Estimated by a model fitted to DFT

A complex of an O vacancy defect and a Ba substitutional on Al (Vac_{O}–Ba_{Al}) in theta-Al2O3 was studied in surrogate HSE06 (remark: shallow levels aren't counted), where its (+1/-1) thermodynamic transition level above the valence band edge equals 4.45 eV. Within estimated HSE06, a complex of a Mo substitutional on Ge and a C substitutional on Ge (Mo_{Ge}–C_{Ge}) in rutile GeO2 (remark: shallow levels aren't counted) is found to have an acceptor ionization energy (0/-1) of 3.73 eV. A complex of a Sn substitutional on B and a Mg substitutional on B (Sn_{B}–Mg_{B}) in h-BN was studied in ML-HSE06, where its pairing energy for neutral defects (isolated defects minus complex) equals 3.18 eV. Sr on In's site next to Te on As's site in CuAu-I ordered InGaAs2 (space group P-4m2) (an ordered alloy) was studied in estimated HSE06, where its pairing energy for neutral defects (isolated defects minus complex) equals 0.99 eV. Within estimated HSE06, a complex of a N substitutional on O and a N substitutional on O (N_{O}–N_{O}) in monoclinic HfO2 (space group P2_1/c) (remark: shallow levels aren't counted) is found to have a (+2/+1) thermodynamic transition level above the valence band edge of 2.41 eV. Within ML-HSE06, Ge on Zr's site next to P on Zr's site in monoclinic ZrO2 (space group P21/c) (remark: shallow levels aren't counted) is found to have a (+2/+1) thermodynamic transition level below the conduction band edge of 4.6 eV. Within ML-estimated HSE06, a complex of a vanadium substitutional on Si and a Ni substitutional on Si in 4H-SiC is found to have a pairing energy for Ni_{Si}⁰ + vanadium_{Si}⁺¹ -> (Ni_{Si}-vanadium_{Si})⁺¹ (isolated defects minus complex) of 0.21 eV. A complex of a F substitutional on Se and a Ca substitutional on Zn (F_{Se}–Ca_{Zn}) in ZnSe was studied in estimated HSE06 (remark: shallow levels aren't counted), where its (+1/-1) thermodynamic transition level above the valence band edge equals 2.22 eV. Within ML-HSE06, a complex of a F substitutional on S and a Cl substitutional on S (F_{S}–Cl_{S}) in molybdenite (MoS2) (space group P6_3/mmc) is found to have a pairing energy for Fermi energy at mid-gap (isolated defects minus complex) of 0.31 eV. A complex of Ni at an interstitial site and a Ga-on-Sb antisite (Ni_{i}–Ga_{Sb}) in GaSb was studied in ML-HSE06, where its pairing energy for Fermi energy at mid-gap (isolated defects minus complex) equals 0.33 eV. A complex of a K substitutional on Hf and a Ga substitutional on Hf (K_{Hf}–Ga_{Hf}) in ordered Hf0.5Zr0.5O2 (space group Pc) (an ordered alloy) was studied in ML-predicted HSE06 (remark: shallow levels aren't counted), where its (0/-1) thermodynamic transition level below the conduction band edge equals 4.34 eV. Within surrogate HSE06, a complex of Fe at an interstitial site and a Mg substitutional on Sc (Fe_{i}–Mg_{Sc}) in cubic Sc2O3 (space group Ia-3) (remark: shallow levels aren't counted) is found to have a (+2/+1) thermodynamic transition level below the conduction band edge of 3.77 eV. Within surrogate HSE06, a complex of a Zr substitutional on Si and a Nb substitutional on Si (Zr_{Si}–Nb_{Si}) in alpha-quartz SiO2 (space group P3_221) is found to have a pairing energy for Fermi energy at the conduction band edge (isolated defects minus complex) of 0.34 eV. Mg on Ce's site next to interstitial Ni in ceria (CeO2) (space group Fm-3m) was studied in estimated HSE06, where its pairing energy for Mg_{Ce}⁻² + Ni_{i}⁺¹ -> (Mg_{Ce}-Ni_{i})⁻¹ (isolated defects minus complex) equals 1.32 eV. Within estimated HSE06, interstitial N next to interstitial Na in diamond cubic Si (space group Fd-3m) (remark: shallow levels aren't counted) is found to have a (+1/0) thermodynamic transition level above the valence band edge of 0.26 eV. A complex of Ni at an interstitial site and substitutional Al (Ni_{i}–Al_{Ge}) in Ge was studied in ML-HSE06 (remark: shallow levels aren't counted), where its acceptor ionization energy (0/-1) equals 0.29 eV.